Estimates, from a fitted model

For each compound: ML-estimated Debye temperature Θ_D [K]; ML-estimated enthalpy of formation [eV/atom]; ML-estimated shear modulus [gigapascals]; ML-estimated melting point [K]; ML-estimated volume per atom [Å³]
Rb2Eu4SeS6, 212 -2.02 21.0 1500 27.1
TaGeS2 [P63/mmc], 271 -0.94 38.9 1400 18.74
hexagonal W₇Ti₃ [P6₃mc], 366 -0.05 105 2800 16.22
SnAg₂As₂, 185 -0.02 21.1 790 21.3
Fe₈TaGe₃, 386 -0.16 70 1600 12.56
Ag₇Zn₂NbS₈, 195 -0.47 16.0 1100 20.8
CoSmB₄, 702 -0.60 153 2200 10.03
NaPSe₂, 197 -0.60 11.2 710 25.0
La2.92Pr0.08Ni1.89Sn7 [Cmmm], 250 -0.69 36.3 1400 24.7
Sc₄Ag₁₂Se₁₃, 184 -0.74 18.1 1200 22.0
Mo₄Ga₂₀.₅S₀.₅, 266 -0.16 49.1 950 17.81
CeRh₂P₁.₄In₀.₆, 294 -1.07 62 1600 17.46
TmTaRuMo, 279 -0.29 64 2100 17.82
Ho₂Na₂B₂SO₁₀, 445 -2.83 39.9 1500 11.71
NiNdSb, 260 -0.96 40.4 1600 22.1
ZnNdCsSe₃, 176 -1.63 15.2 1400 31.0
RhO₃, 452 -0.54 64 920 11.03
trigonal Nb₀.₂Ge₀.₈Se₂ [P3̄m1], 189 -0.43 15.5 950 25.5
V₄LaCsO₁₂, 297 -2.65 21.1 1300 15.77
rhombohedral CdPrO₃ [R3̄c], 338 -2.54 46.7 1800 14.03
tetragonal Rh₂MoSn [I4/mmm], 307 -0.36 86 1800 15.29
Mn3.5Sn0.5, 360 -0.03 59 1400 13.99
Cs₂Se₇B₂, 135 -0.62 6.7 750 29.1
Fe₂BSn, 405 -0.13 77 1400 12.12